At the ML-DFT-r2SCAN level, glassy BaO-Ta₂O₅ (molar ratio 78:22) (remark: a learned potential made the glass) shows a static dielectric constant of 14.

According to ML-r²SCAN and r²SCAN+rVV10, CaSc₂S₄ (P2/m) has an electronic permittivity of 6.0.

At the ML-DFT-r2SCAN level, the (11-2) surface of C16H9MnO6 (P-1) shows a surface energy of 0.1 J/m2.

At the ML-r²SCAN+rVV10 level, a (201) slab of CsRbCdVS₄ (P-42c) shows an ionization potential of 3.5 eV.